Task: estimate the ML-r²SCAN result for Pt2RhZn5 (space group I4/mmm).
Answer: Fermi-level DOS including spin-orbit effects 0.263 per eV per atom

Q: What does ML-r²SCAN give for Nb₁₂RhSn₃ (space group Pmmm)?
A: The ρ_calc is 8.95 g/cm³.